Surrogate-model predictions

ML-predicted r2SCAN+rVV10 run on NdMg2(110)/CrSi2(10-10) (remark: this method failed a lab check: work of separation) finished: separation work = 3.11 J/m^2
ML-predicted r2SCAN+rVV10 run on V2C(010)/KNdTe2(10-14) (remark: this method failed a lab check: work of separation) finished: separation work = 1.82 J/m^2
ML-predicted r2SCAN+rVV10 run on C2/m Nb6C5(110) on I-42d AgInSe2(101) (remark: this method failed a lab check: work of separation) finished: separation work = 2.25 J/m^2
ML-predicted r2SCAN+rVV10 run on Os(10-11)/Rh2P(100) finished: separation work = 5.62 J/m^2
ML-predicted r2SCAN+rVV10 run on Zr(0001)/Nd2O3(0001) (remark: this method failed a lab check: work of separation) finished: separation work = 1.87 J/m^2
ML-predicted r2SCAN+rVV10 run on CuAu(101) in contact with B-type pentoxide-type Ta2O5(100) (remark: this method failed a lab check: a work of adhesion's change between two substrates) finished: ideal work of separation (W_sep) = 0.82 J/m^2
ML-predicted r2SCAN+rVV10 run on Sb(0001) in contact with B-type pentoxide-type Ta2O5(111) (remark: this method failed a lab check: a work of adhesion's change between two substrates) finished: ideal work of separation (W_sep) = 0.29 J/m^2
ML-predicted r2SCAN+rVV10 run on Al(111)/Nb3Ge(110) finished: separation work = 4.22 J/m^2
ML-predicted r2SCAN+rVV10 run on Tl(0001)/GdVO4(110) (remark: this method failed a lab check: work of separation) finished: separation work = 0.5 J/m^2
ML-predicted r2SCAN+rVV10 run on NbPd3(112)/YB12(110) finished: separation work = 3.94 J/m^2
ML-predicted r2SCAN+rVV10 run on Cu2CdSnTe4(101)/Bi2Te2Se(0001) finished: separation work = 0.25 J/m^2
ML-predicted r2SCAN+rVV10 run on MgSiAs2(110)/AgInS2(110) finished: separation work = 0.84 J/m^2
ML-predicted r2SCAN+rVV10 run on BaWO4(101)/PbZrO3(011) finished: separation work = 0.89 J/m^2
ML-predicted r2SCAN+rVV10 run on Pnma HfSi(001) on Pmc21 InGaN2(010) [wurtzite (10-10)] (remark: this method failed a lab check: work of separation) finished: separation work = 2.22 J/m^2
ML-predicted r2SCAN+rVV10 run on WB(112)/cubic GeTe(100) (remark: this method failed a lab check: work of separation) finished: separation work = 1.69 J/m^2
ML-predicted r2SCAN+rVV10 run on TiO2(100) (P4_2/mnm)/YNiBi(100) finished: separation work = 1.55 J/m^2
ML-predicted r2SCAN+rVV10 run on Fm-3m Rh(111) on Fm-3m La(100) finished: separation work = 4.13 J/m^2
ML-predicted r2SCAN+rVV10 run on LaRu2(110)/Hf5Ge3(10-10) finished: separation work = 4.94 J/m^2
ML-predicted r2SCAN+rVV10 run on P63mc MoN(10-10) on P4/mmm CuAu(110) finished: separation work = 2.63 J/m^2
ML-predicted r2SCAN+rVV10 run on ZrNi3(10-10)/MgAs4(101) (remark: this method failed a lab check: work of separation) finished: separation work = 2.22 J/m^2
ML-predicted r2SCAN+rVV10 run on P63/mmc Zr(10-11) on R-3m Bi2Te3(0001) (remark: this method failed a lab check: work of separation) finished: separation work = 2.38 J/m^2
ML-predicted r2SCAN+rVV10 run on LaNi2(111)/ZrCoBi(100) (remark: this method failed a lab check: work of separation) finished: separation work = 2.13 J/m^2
ML-predicted r2SCAN+rVV10 run on Pd4S(110)/BiAlO3(11-20) (remark: this method failed a lab check: work of separation) finished: separation work = 1.83 J/m^2
ML-predicted r2SCAN+rVV10 run on Pb(001) in contact with fluorite-type PbF2(110) (remark: this method failed a lab check: a work of adhesion's change between two substrates) finished: ideal work of separation (W_sep) = 0.33 J/m^2
ML-predicted r2SCAN+rVV10 run on ZrSi(001)/Ti2GaN(0001) finished: separation work = 3.93 J/m^2
ML-predicted r2SCAN+rVV10 run on P-3m1 TiTe2(0001) on P63/m Si3N4(0001) (remark: this method failed a lab check: work of separation) finished: separation work = 0.49 J/m^2
ML-predicted r2SCAN+rVV10 run on Cmc21 ZrGeTe4(010) on Pm-3m KMgH3(110) finished: separation work = 0.5 J/m^2
ML-predicted r2SCAN+rVV10 run on AcOBr(001)/rhombohedral LaAlO3(01-12) finished: separation work = 0.25 J/m^2
ML-predicted r2SCAN+rVV10 run on PtAl(110)/NbAs2(20-1) finished: separation work = 2.39 J/m^2
ML-predicted r2SCAN+rVV10 run on K2Te(110)/KHoS2(10-14) finished: separation work = 0.4 J/m^2
ML-predicted r2SCAN+rVV10 run on P63/mmc K3As(0001) on I4/mmm SnF4(001) finished: separation work = 1.42 J/m^2
ML-predicted r2SCAN+rVV10 run on Pnma PdGe(111) on R-3m RbLaO2(0001) (remark: this method failed a lab check: work of separation) finished: separation work = 0.49 J/m^2